Estimates for ideal, clean interfaces

TiGe2(010) deposited on Ba2Nb5O9(001); ML-predicted r2SCAN+rVV10; ideal work of separation (W_sep) 1.26 J/m²